# Predictions of a model fitted to DFT (not calculations)

Crystal, Theory, Remark, Interface separation energy [J/m2]
Ima2 Ba₂In₂O₅(100) covered by P3̄m1 Ta₂C(0001), ML-r2SCAN+rVV10, this method failed a lab check, 3.77
R-3 ZnSnF6(01-12) on Pm-3m Na3OCl(110), ML-r2SCAN+rVV10, this method failed a lab check, 0.56
P4̄3m Cu₃VS₄(110) covered by P3̄m1 SiTe₂(011̄1), ML-r2SCAN+rVV10, this method failed a lab check, 0.55
Cmcm V₂B₃(010) covered by P6/mmm LaCu₂(101̄1), ML-r2SCAN+rVV10, this method failed a lab check, 3.20
"Fm-3m LiF(100) on F-43m InP(111)A, fit 2", ML-r2SCAN+rVV10, this method failed a lab check, 0.35
"Pbam Bi₂Al₄O₉(100) covered by I4₁/amd HfSiO₄(100), coincidence cell 2", ML-r2SCAN+rVV10, this method failed a lab check, 0.44
"C2/m Ni₃Sn₄(201̄) covered by P6₃/mmc Sc₂O₂S(0001), coincidence cell 2", ML-r2SCAN+rVV10, this method failed a lab check, 0.73
I4̄2d ZnGeAs₂(110) covered by Fm3̄m NaF(100), ML-r2SCAN+rVV10, this method failed a lab check, 0.23
P4/nmm SrTiN₂(001) covered by C2/m Lu₂Si₂O₇(010), ML-r2SCAN+rVV10, this method failed a lab check, 1.86
P4₁2₁2 TeO₂(101) covered by Pnma CaTiO₃(100), ML-r2SCAN+rVV10, this method failed a lab check, 0.89
P4̄3m Cu₃VSe₄(110) covered by Fd3̄m ScNi₂(110), ML-r2SCAN+rVV10, this method failed a lab check, 2.27
I41/amd Sn(100) on Imma MgB7(001), ML-r2SCAN+rVV10, this method failed a lab check, 1.91
Cmce BaSiN₂(010) covered by Pm3̄m Fe₄N(110), ML-r2SCAN+rVV10, this method failed a lab check, 1.39
"Fm3̄m Cu(100) covered by P6₃/mmc GaS(0001), coincidence cell 2", ML-r2SCAN+rVV10, this method failed a lab check, 0.84
Fm3̄m PbTe(100) covered by R3̄m KPrO₂(0001), ML-r2SCAN+rVV10, this method failed a lab check, 0.23
P6₃/m Ti₃Se₄(101̄0) covered by Fm3̄m KCl(100), ML-r2SCAN+rVV10, this method failed a lab check, 0.53
Fm3̄m RbCl(100) covered by R3̄m Bi(011̄2), ML-r2SCAN+rVV10, this method failed a lab check, 0.21
Pm3̄m BaSnO₃(100) covered by Fm3̄m Cu(110), ML-r2SCAN+rVV10, this method failed a lab check, 1.83
"F4̄3m ZnTe(110) covered by I4₁md NbP(001), coincidence cell 2", ML-r2SCAN+rVV10, this method failed a lab check, 2.12
P3̄m1 HfS₂(0001) covered by C2/m As₂Te₃(001), ML-r2SCAN+rVV10, this method failed a lab check, 0.23
Pnnm Pd2B(010) on P-3m1 MgI2(0001), ML-r2SCAN+rVV10, this method failed a lab check, 0.47
R3̄m Sb₂Te₃(0001) covered by Fm3̄m Ni(111), ML-r2SCAN+rVV10, this method failed a lab check, 1.49
I4/mcm BaTe₂(100) covered by Pm3̄m LiTl(110), ML-r2SCAN+rVV10, this method failed a lab check, 0.93
Fm-3m NaCl(110) on F-43m CdTe(100), ML-r2SCAN+rVV10, this method failed a lab check, 0.35